Estimates for ideal, clean interfaces

ML-estimated r2SCAN+rVV10 predicts that a MgV2O6(001)/AgCuS(001) junction has a work of separation of 0.6 J/m².